To the reader: each result here is what a machine-learned model estimates the named functional would give, not a calculation or measurement. Some random noise has been added.

For the Re-Sb pair (Re_Ge–Sb_Ge) in zinc-blende Si0.5Ge0.5 (an ordered alloy), ML-estimated HSE06 hybrid DFT gives the association energy (> 0 is attractive) for neutral pair from neutral constituents as 1.21 eV.
The ML-estimated HSE06 hybrid DFT binding energy Eb (energy released on pairing) for neutral pair from neutral constituents for the iron-chromium pair (Feᵢ–Crᵢ) in α-germanium is 2.3 eV.
This section concerns F on Ge's site next to Mo on Ge's site in diamond-cubic Ge (Fd-3m), whose binding energy of the complex (neutral defects, positive if bound) in ML-estimated HSE06 hybrid DFT is about 1.78 eV.
For reference, the ML-estimated HSE06 hybrid DFT E_b (positive if bound) for neutral defects for Ag on Si's site next to Sn on Si's site in diamond cubic Si (Fd-3m) is 0.1 eV.
For the interstitial detachment energy (cost of moving the added interstitial far from the cluster, all species neutral) for the defect in diamond-cubic Ge (Fd-3m) made by adding one Mo atom in an interstitial position to the vacancy-dopant cluster Sn3V, the ML-estimated HSE06 hybrid DFT value is about 2.2 eV.
The ML-estimated HSE06 hybrid DFT complex binding energy (positive if bound) for neutral pair from neutral constituents for In on Ge's site next to interstitial B in diamond-cubic Ge (Fd-3m) is about 1.23 eV.
According to ML-estimated HSE06 hybrid DFT, the complex binding energy (neutral pair from neutral constituents, > 0 is attractive) for the P_Si-Zr_Si associate in diamond cubic Si (Fd-3m) equals 1.1 eV.
Method: ML-estimated HSE06 hybrid DFT; property: binding energy (positive if they attract) (between neutral defects); structure: nickel at an interstitial site complexed with a substitutional niobium atom in diamond-cubic germanium (Fd-3m); value: 1.89 eV.
ML-estimated HSE06 hybrid DFT binding energy (positive if they attract) (between neutral defects) for a scandium–silver defect pair (ScSi–AgSi) in zinc blende SiGe (compositionally ordered alloy): about 0.7 eV.
The total binding energy that ML-estimated HSE06 hybrid DFT assigns to the dopant-decorated vacancy SbBi3V in diamond cubic Si (Fd-3m) (remark: all defects neutral) is about 6.7 eV.
The ML-estimated HSE06 hybrid DFT result for the interstitial detachment energy (cost of moving the added interstitial far from the cluster, all species neutral) of the complex formed when one F atom in an interstitial position joins a vacancy whose nearest neighbours include one Al in α-Ge is 1.81 eV.
